Machine-learned estimates follow: all values approximate what the named method would give, and none is a calculation or measurement. Some random noise has been added.

The association energy (energy released on pairing, with all species neutral) obtained with ML-HSE06 for Ga at a site normally held by Ge next to an interstitial B atom in germanium is 1.20 eV.
Applied to SiGe (F-43m) containing C at a site normally held by Si and the Cu_i defect as nearest neighbours, ML-HSE06 gives the neutral-state binding energy as about 0.1 eV.
Going by ML-HSE06, the pair binding strength (energy by which the neutral pair lies below its separate neutral constituents) for an interstitial Ta atom directly beside an extra Fe atom between lattice sites in SiGe should be about 1.3 eV.
What does ML-HSE06 give for the trapping energy (energy released when the neutral cluster binds one more neutral interstitial) of one B atom in an interstitial position bound to the vacancy-centred BiV cluster in silicon? 5.8 eV.
Q: What is the ML-HSE06 interstitial binding energy (relative to the existing neutral cluster and a distant neutral interstitial, positive if bound) for a single W interstitial held at the Ge4V cluster in Si? A: about 2.8 eV.
In ML-HSE06, the incremental interstitial binding energy associated with interstitial W added to a vacancy with two C on neighbouring lattice sites in germanium (remark: all defects neutral) is 5.1 eV.
Our ML-HSE06 estimate of the pair binding strength (energy by which the neutral pair lies below its separate neutral constituents) for one Re atom in place of a host Si atom and the N interstitial in adjacent positions in the Si (Fd-3m) lattice is 1.8 eV.
In this work, the defect-defect binding energy for the Co_i defect and Sn on the Si sublattice side by side in SiGe, ordered as zinc blende (the real alloy is random) (remark: all defects neutral) at the ML-HSE06 level is 0.7 eV.
The ML-HSE06 functional places the total cluster binding energy for the vacancy-dopant cluster Be2SbV in germanium (remark: all defects neutral) at 3.0 eV.
What does ML-HSE06 give for the defect-pair binding energy of the N_i defect next to a single Ba atom replacing Ge in germanium (remark: all defects neutral)? 2.2 eV.
For the N interstitial adjacent to Zn occupying one Si site in silicon (remark: all defects neutral), the pair binding energy at the ML-HSE06 level of theory is about 1.7 eV.
Turning to one S atom in an interstitial position bound to the vacancy-dopant cluster B4V in Si (remark: all defects neutral), the ML-HSE06 interstitial trapping energy amounts to 5.2 eV.
When the nearest-neighbour pair of the Cu-on-Ge substitution and Au on the Si sublattice in SiGe, ordered as zinc blende (the real alloy is random) is treated with ML-HSE06, the binding energy (cost of moving the two defects far apart, all species neutral) is 1.0 eV.
Entry for the nearest-neighbour configuration of substitutional Al on the Ge site and a single H interstitial in SiGe, ordered as zinc blende (the real alloy is random): ML-HSE06 binding energy (neutral pair relative to its separate neutral parts, positive if bound) = 1.92 eV.
